Predictions of a model fitted to DFT for known or invented materials (not calculations)

| Compound | Symmetry | Method | Room-temperature resistivity [uOhm cm] |
|---|---|---|---|
| InNb₇Zr₈C₁₆ | P1̄ | ML-r2SCAN | 48 |
| Ca₃CTe | Pm3̄m | ML-r2SCAN | 55 |
| AuAgFe₂Ga₂Al₂ | Cmm2 | ML-r2SCAN | 26.8 |
| IrSc₆Se₂ | P6̄2m | ML-PBEsol + spin-orbit coupling | 159 |
| Pd₂ThAg₂ | R3̄m | ML-r2SCAN | 17.3 |
| Sc₈CTe₃S₃ | R3̄m | ML-r2SCAN | 71 |
| Hf2NbN3 | Cmcm | ML-r2SCAN | 37.7 |
| SrAg6Au6 | Immm | ML-r2SCAN | 8.2 |
| Cu₅MnGe₄ | P4/mmm | ML-PBEsol | 16.0 |
| Pd4Au4Bi | I4/mmm | ML-r2SCAN | 9.9 |
| Pd₄SnCo₁₃Sr | R3̄m | ML-PBEsol + spin-orbit coupling | 17.0 |
| MoTiC₂ | P6̄m2 | ML-r2SCAN | 30.9 |
| Bi₃Pd₁₃ | C2/m | ML-r2SCAN | 25.4 |
| Ta₄Rh₃ | Cmcm | ML-PBEsol | 54 |
| Fe₁₃BeCa₇Ge₁₆ | P3̄m1 | ML-PBEsol | 129 |
| Hf₃NaN₄ | P2/m | ML-PBEsol | 31.4 |
| Pd₈La₂Sb | Amm2 | ML-r2SCAN | 42.5 |
| Ta₄FeS₈ | P6₃/mmc | ML-r2SCAN | 110 |
| Ga₂In₅Zr₄ | P2/m | ML-PBEsol | 51 |
| AuPd₂K₂ | Cmmm | ML-r2SCAN | 16.3 |
| Ba2Zn2GeSi | P3m1 | ML-r2SCAN | 81 |
| Fe₈AlScZrCa | F4̄3m | ML-r2SCAN | 41.1 |
| Ga2S | C2/m | ML-PBEsol + spin-orbit coupling | 41.0 |
| Au₂VTi₅ | P4̄m2 | ML-r2SCAN | 68 |
| CoY₂Si₃ | Fmmm | ML-r2SCAN | 48 |
| Ti₄Y₉N₁₄ | R3̄m | ML-PBEsol | 84 |
| Sn₃AsIr₂Rh₂ | I4̄m2 | ML-PBEsol + spin-orbit coupling | 27.3 |
| Ga₃Pd₄Mg | R3 | ML-r2SCAN | 18.0 |
| AsAlIn | P6̄2m | ML-PBEsol + spin-orbit coupling | 31.2 |
| Ru₇Nb₁₀ | C2/m | ML-r2SCAN | 65 |
| Li₂Na₆KCs₃ | C2/m | ML-r2SCAN | 27.7 |
| AlSnPt₅ | P4/mmm | ML-PBEsol + spin-orbit coupling | 21.7 |